- H6Li2N3Rb in #63: ML-HSE06 electronic permittivity 2.63
- GaN(000$\bar{1}$)/V interface: ML-r²SCAN with HSE06 band edges (remark: this method failed a lab check) electron barrier 0.65 eV
- K$_{3}$Na$_{3}$NbVO$_{8}$ in I$\bar{4}$2m: ML-r2SCAN bulk modulus 44.0 GPa
- Al5As4P in I-4: ML-HSE06 predicted band gap 2.13 eV